Approximate values from a learned model for known or invented materials (not calculations):

ML-r2SCAN run on barium platinum manganese oxide (Ba6PtMn5O18) (P3m1), T/K = 300 finished: lattice thermal conductivity without isotope scattering = 3.3 W/mK